Ge2Li4N6Sr3(0 1 0) surface (C2/m)
functional: ML-r²SCAN
E_surf: 0.98 J/m^2

Hf4Mg3N9Ti2(1 1 0) surface (Immm)
functional: ML-r²SCAN
E_surf: 1.41 J/m^2